Calculated results with some random noise added

When interstitial vanadium diffusion in rutile SnO2 (P42/mnm) (charge state +3, unpaired electrons: 2) is calculated with approximate DFT-r2SCAN, the migration energy (Em) parallel to [0 0 1] is 1.05 eV.
We ran approximate DFT-r2SCAN on Sb(i) migration in bixbyite Y2O3 (Ia-3) (charge state +5) (remark: r2SCAN's barrier changed by -0.42 eV from the smaller supercell to the larger, so it may not be converged in the cell's size; In r2SCAN a form with the displaced host atom further from the guest, or the host further rearranged, lies up to 0.3 eV below the lowest compact form) and found that its energy barrier for three-dimensional migration is 2.24 eV.
We ran approximate DFT-r2SCAN on Cl(i) migration in bixbyite In2O3 (Ia-3) (charge state -1) and found that its energy barrier for three-dimensional migration is 1.65 eV.
We ran approximate DFT-r2SCAN on As(i) migration in monoclinic ZrO2 (P21/c) (charge state +5) and found that its migration energy (Em) parallel to [1 0 1] is 2.43 eV.
When La migration by the interstitial mechanism in ZnS (F-43m) (zinc-blende, charge +3) is calculated with approximate DFT-HSE06, the energy barrier for three-dimensional migration is 0.63 eV.
We ran approximate DFT-r2SCAN on O-vacancy-assisted migration of O-site Cl in θ-Al2O3 (C2/m) (charge state +3) and found that its migration energy (Em) parallel to [0 1 0] is 1.83 eV.
We ran approximate DFT-r2SCAN on Ar migration by the interstitial mechanism in WSe2 (P63/mmc) (bulk 2H, charge 0) (remark: r2SCAN's barrier changed by -0.32 eV from the smaller supercell to the larger, so it may not be converged in the cell's size) and found that its 2D migration barrier in the (0 0 1) plane is 1.6 eV.
We ran approximate DFT-r2SCAN on Ta(i) migration in wurtzite ZnO (P63mc) (charge state +3) (remark: In r2SCAN a form with the displaced host atom further from the guest, or the host further rearranged, lies up to 0.6 eV below the lowest compact form; In r2SCAN, at the highest saddle, a mostly filled level lies 0.18 eV above the host's conduction edge, so with that method's gap the defect may not hold this charge there) and found that its 2D migration barrier in the (0 0 1) plane is 0.76 eV.
We ran approximate DFT-HSE06 on H(i) migration in zinc-blende GaAs (F-43m) (charge state -1) and found that its energy barrier for three-dimensional migration is 1.26 eV.
We ran approximate DFT-HSE06 on In(i) migration in tetragonal SrTiO3 (I4/mcm) (charge state +3) and found that its energy barrier for three-dimensional migration is 1.35 eV.
When Ti migration by the interstitial mechanism in GeO2 (P3121) (α-quartz, charge +2) is calculated with approximate DFT-r2SCAN (remark: At the highest saddle the closed shell isn't the lowest electronic state), the energy barrier for three-dimensional migration is 2.34 eV.
We ran approximate DFT-r2SCAN on N(i) migration in zinc-blende ZnTe (F-43m) (charge state -1) (remark: The final single points moved r2SCAN's barrier by +0.13 eV, so it depends on the k-points, or on which electronic state a run finds) and found that its energy barrier for three-dimensional migration is 1.24 eV.
When Zn(i) migration in anatase TiO2 (I41/amd) (charge state +2) is calculated with approximate DFT-r2SCAN, the energy barrier for three-dimensional migration is 0.66 eV.
We ran approximate DFT-HSE06 on Fe(i) migration in rock-salt MgO (Fm-3m) (charge state 0, unpaired electrons: 2) and found that its energy barrier for three-dimensional migration is 0.15 eV.
When Co-vacancy-assisted migration of Co-site Ta in hcp Co (P63/mmc) is calculated with approximate DFT-r2SCAN, the energy barrier for three-dimensional migration is 1.02 eV.
When In(i) migration in tetragonal SnO (P4/nmm) (charge state +1) is calculated with approximate DFT-r2SCAN, the 2D migration barrier in the (0 0 1) plane is 0.36 eV.
When Ta-vacancy-assisted migration of Ta-site In in rock-salt TaC (Fm-3m) is calculated with approximate DFT-r2SCAN, the energy barrier for three-dimensional migration is 5.11 eV.
When Ta(i) migration in zinc-blende BAs (F-43m) (charge state 0, unpaired electrons: 1) is calculated with approximate DFT-r2SCAN, the energy barrier for three-dimensional migration is 3.37 eV.
When As(i) migration in rhombohedral LaAlO3 (R-3c) (charge state -1) is calculated with approximate DFT-r2SCAN (remark: r2SCAN's barrier changed by -0.35 eV from the smaller supercell to the larger, so it may not be converged in the cell's size), the energy barrier for three-dimensional migration is 0.77 eV.
When H(i) migration in zinc-blende GaSb (F-43m) (charge state +1) is calculated with approximate DFT-HSE06, the energy barrier for three-dimensional migration is 0.93 eV.
We ran approximate DFT-r2SCAN on Pt-vacancy-assisted migration of Pt-site Pd in fcc Pt (Fm-3m) and found that its energy barrier for three-dimensional migration is 0.6 eV.
We ran approximate DFT-r2SCAN on F migration by the interstitial mechanism in SiC (F-43m) (3C, charge -1) (remark: At the lowest form or the saddle a carrier is only weakly bound, and spreads over much of the supercell; At the highest saddle the closed shell isn't the lowest electronic state) and found that its energy barrier for three-dimensional migration is 3.25 eV.
When K(i) migration in diamond-cubic C (Fd-3m) (charge state +1) is calculated with approximate DFT-r2SCAN, the energy barrier for three-dimensional migration is 3.08 eV.